Estimates from a network trained on simulations (not simulated directly):

RbLiPu₂S₄(130) surface (space group Cmcm)
functional: ML-r²SCAN+rVV10
valence band maximum below the vacuum level: 3.76 eV

Zn₄Sb₂Te₃(210) surface (space group P222₁)
functional: ML-r²SCAN+rVV10
valence band maximum below the vacuum level: 5.11 eV

SrCaFe₄O₈(100) surface (space group C2)
functional: ML-DFT (r2SCAN)
valence band maximum below the vacuum level: 4.71 eV

CrNb₈Mo₃O₃₂(100) surface (space group P1)
functional: ML-DFT (r2SCAN)
valence band maximum below the vacuum level: 7.76 eV

Gd₂HgS₄(101) surface (space group I-42d)
functional: ML-DFT (r2SCAN)
valence band maximum below the vacuum level: 5.88 eV

TlSc₉(OH)₁₀F₂₀(2-11) surface (space group P-1)
functional: ML-DFT (r2SCAN)
valence band maximum below the vacuum level: 7.81 eV

CsBaTeSe₂(001) surface (space group P-1)
functional: ML-r²SCAN+rVV10
valence band maximum below the vacuum level: 3.57 eV

sodium tantalate (NaTaO₃) (space group Cmcm), (170)-oriented surface
functional: ML-DFT-PBEsol
valence band maximum below the vacuum level: 6.21 eV

Li₂Ga₄NbVN₈(10-1) surface (space group P2₁)
functional: ML-DFT (r2SCAN)
valence band maximum below the vacuum level: 5.09 eV

Na₅Th₂F₁₃(20-1) surface (space group C2/m)
functional: ML-DFT (r2SCAN)
valence band maximum below the vacuum level: 8.43 eV

Si2P2O (space group P-3m1), (01-11) surface
functional: ML-r²SCAN+rVV10
valence band maximum below the vacuum level: 5.95 eV

Cs2SiGe2Se6 (space group C2/c), (10-1) surface
functional: ML-DFT (r2SCAN)
valence band maximum below the vacuum level: 4.84 eV

AgZnF₇(010) surface (space group Imma)
functional: ML-r²SCAN+rVV10
valence band maximum below the vacuum level: 9.19 eV

sodium disilicate (Na₂Si₂O₅) (space group Aem2), (100)-oriented surface
functional: ML-DFT (r2SCAN)
valence band maximum below the vacuum level: 5.53 eV

Cs₂SrCdCl₆(010) surface (space group P2₁/c)
functional: ML-r²SCAN+rVV10
valence band maximum below the vacuum level: 7.13 eV

Mg₆SbAs₃(010) surface (space group Cc)
functional: ML-DFT (r2SCAN)
valence band maximum below the vacuum level: 4.70 eV

Cu2MnTe2 (space group P-3m1), (10-10) surface
functional: ML-DFT (r2SCAN)
valence band maximum below the vacuum level: 4.71 eV

NaSiBO₄(010) surface (space group Pca2₁)
functional: ML-r²SCAN+U
valence band maximum below the vacuum level: 6.61 eV

Ac₂Mo₄O₁₅(101) surface (space group P-1)
functional: ML-DFT (r2SCAN)
valence band maximum below the vacuum level: 7.61 eV

CaZrN₂(10-10) surface (space group P6₃/mmc)
functional: ML-DFT (r2SCAN)
valence band maximum below the vacuum level: 3.46 eV

LiMg₂InTe₄(102) surface (space group I-42m)
functional: ML-r²SCAN+rVV10
valence band maximum below the vacuum level: 5.75 eV

SiTeBr₂(100) surface (space group C2/c)
functional: ML-DFT (r2SCAN)
valence band maximum below the vacuum level: 6.18 eV

NaLi₂N(001) surface (space group I4/mmm)
functional: ML-r²SCAN+rVV10
valence band maximum below the vacuum level: 2.03 eV

Sr₂MnF₆(110) surface (space group P4₂/mnm)
functional: ML-r²SCAN+U
valence band maximum below the vacuum level: 5.55 eV

KVP₂S₇(30-1) surface (space group C2)
functional: ML-r²SCAN+rVV10
valence band maximum below the vacuum level: 5.42 eV

Li₄UO₂(PO₄)₂(001) surface (space group P4₂/nmc)
functional: ML-DFT (r2SCAN)
valence band maximum below the vacuum level: 6.69 eV

C₁₂H₁₈ClIrO(101) surface (space group P-1)
functional: ML-DFT (r2SCAN)
valence band maximum below the vacuum level: 4.72 eV

BaS (space group Pmn21), (001) surface
functional: ML-r²SCAN+rVV10
valence band maximum below the vacuum level: 4.21 eV

strontium tellurate (SrTeO₄) (space group P2/c), (411)-oriented surface
functional: ML-DFT (r2SCAN)
valence band maximum below the vacuum level: 6.93 eV

Sr3PbO4 (space group Fmm2), (010) surface
functional: ML-r²SCAN+rVV10
valence band maximum below the vacuum level: 3.75 eV

Cs₂CF₆(111) surface (space group Fm-3m)
functional: ML-DFT (r2SCAN)
valence band maximum below the vacuum level: 7.86 eV

Au₂SbS₂(131) surface (space group C2/m)
functional: ML-r²SCAN+rVV10
valence band maximum below the vacuum level: 5.53 eV